Surrogate-model predictions

compound & functional & ideal work of separation [J m-2] \\
\hline
Ge$_2$As$_2$Te$_5$(0001)/Nd$_2$O$_2$S(0001) interface & surrogate r2SCAN+rVV10 & 0.48 \\
Mo$_3$Al$_2$C(100)/Cr(100) interface & surrogate r2SCAN+rVV10 & 4.93 \\